| crystal | symmetry | method | transverse sound velocity [km/s] |
|---|---|---|---|
| Al3 Fe1 Sc4 | P4/mmm | ML-r2SCAN meta-GGA | 3.43 |